Machine-learning estimates, not calculations

Formula & Functional & W_sep [J/m2] \\
\hline
P63/mmc Re(10-10) on P6/mmm SrPd5(10-10) & estimated r2SCAN+rVV10 & 4.42 \\